# Properties predicted by machine learning (not simulated directly)

ML-r2SCAN+rVV10 and r2SCAN run on As2 P2 Rb4 Sr3 Zn1 in P4/n, no. 85 finished: total infrared intensity = 2622 km/mol
ML-r2SCAN run on Cd2 Fe3 Ho1 O2 S6 in Pnma, no. 62 finished: total infrared intensity = 7878 km/mol